{"formula": "L12 NbRh₃ (110)/orthorhombic SrCaSn (001) stack", "xc": "ML-r2SCAN+rVV10 with HSE06 band edges", "remark": "this method failed a lab check", "electron barrier height [eV]": 0.54}
{"formula": "Fe₂Ti₄C", "sg": "#227", "xc": "ML-r2SCAN", "modulus of elasticity in shear [GPa]": 79}
{"formula": "Hf5Ge3 on ZnO(10-10)", "xc": "ML-r2SCAN", "interface energy [J m-2]": -1.97}
{"formula": "Ir(111) on YTaO4(−111) (M′-fergusonite structure)", "xc": "ML-r2SCAN+rVV10", "remark": "this method failed a lab check", "W_sep [J m-2]": 1.18}
{"formula": "Pd2InF7", "sg": "C2221", "xc": "ML-r2SCAN", "bulk elastic modulus [GPa]": 60}
{"formula": "Rh₂Ni₆Cr₃", "sg": "#2", "xc": "ML-r2SCAN", "formation enthalpy [eV atom⁻¹]": 0.01}
{"formula": "In₀.₅Al₀.₁₈₇₅Ga₀.₃₁₂₅Sb/In₀.₅₆₂₅Al₀.₃₁₂₅Ga₀.₁₂₅Sb heterojunction, (110) orientation, at the in-plane lattice constant of InAs", "xc": "ML-HSE06+SOC", "remark": "this method failed a lab check", "conduction-band edge of In₀.₅₆₂₅Al₀.₃₁₂₅Ga₀.₁₂₅Sb above that of In₀.₅Al₀.₁₈₇₅Ga₀.₃₁₂₅Sb [eV]": 0.05}
{"formula": "Al(Hg) alloy at 450 K", "xc": "ML-r2SCAN", "free energy of grain boundary segregation [eV]": -0.45}
{"formula": "Mn₃Ir₂S₆", "sg": "#65", "xc": "ML-r2SCAN", "unscreened plasma frequency [eV]": 1.76}
{"formula": "Sr3BCNBr2", "sg": "P63/m", "xc": "ML-HSE06", "electronic contribution to the dielectric constant": 3.97}
{"formula": "InNb₄As₃", "sg": "#194", "case": "(112̄2)-oriented surface", "xc": "ML-PBEsol", "work function Φ [eV]": 4.17}
{"formula": "ZrCo2Cu2Zn2", "sg": "C2/m", "xc": "ML-r2SCAN", "predicted bandgap energy [eV]": 0.00}
{"formula": "LuMo12Rh7O48", "sg": "R3", "xc": "ML-r2SCAN+U", "bulk elastic modulus [GPa]": 38.6}
{"formula": "orthorhombic MgSiN₂ (010) on top of orthorhombic BaZnOS (010)", "xc": "ML-r2SCAN+rVV10 with HSE06 band edges", "valence-band edge of MgSiN₂ above that of BaZnOS [eV]": -0.07}
{"formula": "ZnF₂ (110) covered by K (110)", "xc": "ML-r2SCAN+rVV10 with HSE06 band edges", "electron barrier height [eV]": 0.22}
{"formula": "Rb3EuV2O8", "sg": "P-3m1", "case": "O migration by the vacancy mechanism, charge: -2, path: the easiest", "xc": "ML-HSE06 on a learned potential's paths", "barrier height for migration [eV]": 0.55}
{"formula": "MoAc₂O₆", "sg": "#15", "xc": "ML-r2SCAN", "me* [m0]": 9.2}
{"formula": "Au₂CuTi", "sg": "#59", "case": "(110)-oriented surface", "xc": "ML-r2SCAN", "work function Φ [eV]": 4.67}
{"formula": "CoLiK₂F₆", "sg": "#71", "xc": "ML-r2SCAN+U+rVV10", "effective mass (holes) [m0]": 13.3}
{"formula": "TaInRa₂O₆", "sg": "#14", "case": "300 K", "xc": "ML-r2SCAN", "phonon thermal conductivity of the isotopically pure crystal [W/mK]": 3.4}
{"formula": "crystalline Ti₃WN₄/a-Al₂O₃ stack", "xc": "ML-r2SCAN", "remark": "a learned potential made the glass; this method failed a lab check", "effective metal work function [eV]": 3.42}
{"formula": "In₄PdNiBa₂", "sg": "#38", "xc": "ML-r2SCAN", "unscreened plasma frequency [eV]": 3.52}
{"formula": "NdScPd4Sn2", "sg": "R-3m", "xc": "ML-r2SCAN", "formation enthalpy [eV atom⁻¹]": -0.85}
{"formula": "GeSbS glass (atomic ratio Ge:Sb:S = 40:34:26)", "xc": "ML-r2SCAN+rVV10", "remark": "a learned potential made the glass", "Young's modulus [GPa]": 40.7}
{"formula": "Co3S4", "sg": "Pbam", "xc": "ML-r2SCAN, quasi-harmonic to first order", "r²SCAN orientation-averaged coefficient of linear thermal expansion at 300 K [ppm/°C]": 8.9}
{"formula": "Y₂₃.₆Si₆.₆Al₅.₄B₃.₁O₆₁.₃ glass", "xc": "ML-r2SCAN+rVV10", "remark": "a learned potential made the glass", "E_form [eV atom⁻¹]": -3.55}
{"formula": "cubic ZrO₂ (110) on top of cubic CsF (110)", "xc": "ML-r2SCAN+rVV10 with HSE06 band edges", "valence-band edge of ZrO₂ above that of CsF [eV]": 2.33}
{"formula": "Ta", "sg": "Im-3m", "case": "dilute Ir solute", "xc": "ML-r2SCAN", "enthalpy of solution from the pure element [eV]": -1.91}
{"formula": "TiSrO₃", "sg": "#194", "case": "(101̄4)-oriented surface", "xc": "ML-r2SCAN", "surface energy σ [J m-2]": 1.17}
{"formula": "PtMg3", "sg": "I4/mmm", "case": "(001) surface", "xc": "ML-r2SCAN", "work function Φ [eV]": 3.27}
{"formula": "scheelite-type CrCaO₄", "case": "Ca antisite on the Cr site (Ca_Cr)", "xc": "ML-HSE06", "remark": "further charges may be stable", "charge-state transition level (0/−) referenced to the VBM [eV]": 2.04}
{"formula": "K₂SeI₆", "sg": "#128", "case": "I monovacancy (V_I)", "xc": "ML-DD-RSH-CAM", "remark": "further charges may be stable", "charge-state transition level (0/−) referenced to the VBM [eV]": 1.53}